# Learned estimates of DFT results

Within ML-r2SCAN meta-GGA, Ca-doped Pd at 700 K is found to have a free energy of segregation to grain boundaries of -0.5 eV.
Within ML-r2SCAN meta-GGA, F in Al at 550 K is found to have a free energy of segregation to grain boundaries of -0.8 eV.
Within ML-r2SCAN meta-GGA, N in Al at 500 K is found to have a free energy of segregation to grain boundaries of -0.4 eV.
Within ML-r2SCAN meta-GGA, F-doped Pt at 550 K is found to have a free energy of segregation to grain boundaries of -0.6 eV.